Estimated by a model fitted to DFT

ML-r2SCAN+rVV10 predicts that MoS2 (0001) (P63/mmc) on Mg2PN3 (100) (Cmc21) has a work of separation (WoS) of 0.46 J/m^2.
ML-r2SCAN+rVV10 predicts that Fm-3m HfC(100) on I-42m V3S(100) has a work of separation (WoS) of 3.28 J/m^2.
ML-r2SCAN+rVV10 gives Cu3TaTe4 (100) (P-43m) on AlSb (100) (F-43m) a work of separation (WoS) of 0.9 J/m^2.
ML-r2SCAN+rVV10 gives P4/mcc NbTe4(111) on Fm-3m ThN(111) a work of separation (WoS) of 2.28 J/m^2.
ML-r2SCAN+rVV10 predicts that PrScO3 (100) (Pnma) on Si (110) (Fd-3m) has a work of separation (WoS) of 1.87 J/m^2.
ML-r2SCAN+rVV10 predicts that P42/mnm MoO2(100) on P3121 AlPO4(10-10) (remark: this method failed a lab check: work of separation) has a work of separation (WoS) of 1.25 J/m^2.
ML-r2SCAN+rVV10 gives a TiN (001)/C40-type TaSi2 (0001) stack (remark: this method has passed no lab check, and failed one on pairs that react) an interfacial cleavage energy of 2.42 J/m^2.
ML-r2SCAN+rVV10 gives P-3m1 MgO2H2(0001) on R-3m Ba2PCl(01-12) a work of separation (WoS) of 0.45 J/m^2.
ML-r2SCAN+rVV10 predicts that TbNiSb (110) (F-43m) on BN (0001) (P63/mmc) has a work of separation (WoS) of 0.41 J/m^2.
ML-r2SCAN+rVV10 predicts that a Pt (001)/Ti-terminated 312 MAX-type Ti3SiC2 (0001) stack (remark: this method has passed no lab check, and failed one on pairs that react) has an interfacial cleavage energy of 6.78 J/m^2.
ML-r2SCAN+rVV10 gives TbAs (100) (Fm-3m) on Co (110) (Fm-3m) a work of separation (WoS) of 2.54 J/m^2.
ML-r2SCAN+rVV10 predicts that NiSi (011) (Pnma) on YCuS2 (100) (Pnma) (remark: this method failed a lab check: work of separation) has a work of separation (WoS) of 1.04 J/m^2.
ML-r2SCAN+rVV10 gives RuAl (110) (Pm-3m) on InGaAs2 (100) (P-4m2) [zincblende (110)] (remark: this method failed a lab check: work of separation) a work of separation (WoS) of 2.33 J/m^2.
ML-r2SCAN+rVV10 predicts that P63/mmc Zn(10-10) on Pnma SrCaGe(100) (remark: this method failed a lab check: work of separation) has a work of separation (WoS) of 1.19 J/m^2.
ML-r2SCAN+rVV10 gives LaZn (100) (Pm-3m) on Mg (10-11) (P63/mmc) a work of separation (WoS) of 1.82 J/m^2.
ML-r2SCAN+rVV10 gives CuAlTe2 (103) (I-42d) on NaScO2 (0001) (R-3m) a work of separation (WoS) of 0.56 J/m^2.
ML-r2SCAN+rVV10 predicts that Nb2B3 (010) (Cmcm) on V (100) (Im-3m) has a work of separation (WoS) of 4.35 J/m^2.
ML-r2SCAN+rVV10 gives YP (100) (Fm-3m) on LiH (100) (Fm-3m) (remark: this method failed a lab check: work of separation) a work of separation (WoS) of 0.44 J/m^2.
ML-r2SCAN+rVV10 gives MoO2 (100) (P42/mnm) on BeS (110) (F-43m) (remark: this method failed a lab check: work of separation) a work of separation (WoS) of 1.87 J/m^2.
ML-r2SCAN+rVV10 predicts that R-3m HgIn(10-14) on I41/amd HfSiO4(110) (remark: this method failed a lab check: work of separation) has a work of separation (WoS) of 0.4 J/m^2.
ML-r2SCAN+rVV10 gives NiSi2 (110) (Fm-3m) on RuSi (110) (P213) (remark: this method failed a lab check: work of separation) a work of separation (WoS) of 3.3 J/m^2.
ML-r2SCAN+rVV10 predicts that Pm-3n V3Sb(111) on Im-3m Na(111) has a work of separation (WoS) of 1.19 J/m^2.
ML-r2SCAN+rVV10 gives C2/m Hf2Te(100) on P63/mmc Pt2B(0001) a work of separation (WoS) of 3.09 J/m^2.
ML-r2SCAN+rVV10 gives YVO4 (100) (I41/amd) on GeSb2Te4 (0001) (R-3m) a work of separation (WoS) of 0.31 J/m^2.
ML-r2SCAN+rVV10 predicts that F-43m YNiBi(100) on Fm-3m NaI(100) has a work of separation (WoS) of 0.88 J/m^2.
ML-r2SCAN+rVV10 predicts that CuI (100) (F-43m) on AgGaS2 (101) (I-42d) has a work of separation (WoS) of 0.48 J/m^2.
ML-r2SCAN+rVV10 predicts that Nb3Sn (110) (Pm-3n) on Ir (100) (Fm-3m) has a work of separation (WoS) of 5.94 J/m^2.
ML-r2SCAN+rVV10 predicts that Co2FeSi (111) (Fm-3m) on ScAlN2 (110) (Pmc21) [wurtzite (10-10)] (remark: this method failed a lab check: work of separation) has a work of separation (WoS) of 2.69 J/m^2.
ML-r2SCAN+rVV10 gives TaC (100) (Fm-3m) on La2SiO5 (010) (P21/c) (remark: this method failed a lab check: work of separation) a work of separation (WoS) of 1.08 J/m^2.
ML-r2SCAN+rVV10 gives RbTmO2 (10-14) (R-3m) on CuI (11-20) (P63mc) a work of separation (WoS) of 0.56 J/m^2.
ML-r2SCAN+rVV10 predicts that P213 FeSi(100) on Pna21 ZnCl2(010) has a work of separation (WoS) of 1.29 J/m^2.
ML-r2SCAN+rVV10 predicts that an AgMg (110)/SiO2 (111) (α-cristobalite type) stack (remark: this method failed a lab check: a work of adhesion's change between two substrates) has an interfacial cleavage energy of 0.94 J/m^2.